Surrogate-model predictions

ML-r2SCAN+rVV10 run on NbB(001)/CrSb(0001) interface finished: work of separation = 3.18 J/m^2
ML-r2SCAN+rVV10 run on Pbcn FeAl3Si2(001) on Pm-3m SrMg(100) finished: work of separation = 2.6 J/m^2